Estimates only: a machine-learned model predicted what each named method would give, and no value below is a calculation or measurement. Some random noise has been added.

The short answer is that the surrogate r2SCAN bulk-to-interface segregation energy for zinc substituting for Si at the interface of amorphous Y₂Zr₂O₇ on Si₃Ge(001) (remark: an idealized interface; a learned potential made the glass) is about -0.5 eV.
Q: What is the surrogate r2SCAN segregation energy per atom (most stable interface position minus a position inside the semiconductor) for substitutional bismuth on the Ge site at the interface of Ir₂Si on Ge(111) (remark: an idealized interface)? A: about -0.8 eV.
For the segregation energy (final minus initial energy as the dopant leaves the semiconductor interior for the best interface site) for the Cd/Si(110) heterointerface hosting interstitial manganese (remark: an idealized interface), the surrogate r2SCAN value is -0.6 eV.
What does surrogate r2SCAN give for the dopant segregation energy (best interface site relative to the semiconductor interior, negative if the interface is preferred) of substitutional bismuth on the Si site sitting between the Rh (fcc) film and the SiGe(001) surface (remark: an idealized interface)? -1.23 eV.
If surrogate r2SCAN is used for zinc occupying one Ge site at the Ge(110) face beneath a layer of VGe₂ (CrSi2 type) (remark: an idealized interface), the resulting interfacial segregation energy (energy at the preferred interface site, taking the semiconductor interior as zero) is -0.6 eV.
Here the interfacial segregation energy for an extra nitrogen atom between lattice sites at the interface between Pd₂Si and SiGe(110) (remark: an idealized interface) is given by surrogate r2SCAN as about -1.3 eV.
With exchange and correlation described by surrogate r2SCAN, the interface segregation energy (lowest-energy interface site minus semiconductor bulk site) for the PtGe₂/Si(110) heterointerface hosting a single magnesium atom replacing Si (remark: an idealized interface) is about -3.37 eV.
When magnesium at a site normally held by Si at the interface of Pd₂Si on SiGe(110) (remark: an idealized interface) is treated with surrogate r2SCAN, the segregation energy (negative when the best interface site is more stable than a site inside the semiconductor) is -2.25 eV.
At the surrogate r2SCAN level, the segregation energy per atom (most stable interface position minus a position inside the semiconductor) for interstitial nitrogen at the interface of Nb on SiGe(001) (remark: an idealized interface) is -2.0 eV.
Q: What is the surrogate r2SCAN dopant segregation energy (best interface site relative to the semiconductor interior, negative if the interface is preferred) for an interface between Sn and Si(110) containing one gold atom in an interstitial position (remark: an idealized interface)? A: -3.07 eV.
Surrogate r2SCAN puts the solute segregation energy (energy with the dopant at its preferred interface site less that with it in the semiconductor) for boron at an interstitial site in the interfacial region of Gd₅Si₃/Si(111) (remark: an idealized interface) at -4.19 eV.
[surrogate r2SCAN] The segregation energy (dopant energy at the best interface site minus that inside the semiconductor) for a single zinc interstitial at the interface of EuSi₂ on Si(001) (remark: an idealized interface) is about -2.70 eV.
For the interfacial segregation energy for one indium atom in place of a host Si atom at the buried interface of amorphous B₀.₉Hf₀.₁O₁.₅₅-covered Si(001) (remark: an idealized interface; a learned potential made the glass), the surrogate r2SCAN value is -0.13 eV.
Surrogate r2SCAN predicts the interfacial segregation energy for an interstitial boron atom at the buried interface of Mo₂B-covered Si(001) (remark: an idealized interface) to be about -3.55 eV.
Density functional theory with surrogate r2SCAN puts the segregation energy (negative when the best interface site is more stable than a site inside the semiconductor) for the Mg_Si substitutional defect in the interfacial region of Tl/SiGe(110) (remark: an idealized interface) at -1.71 eV.
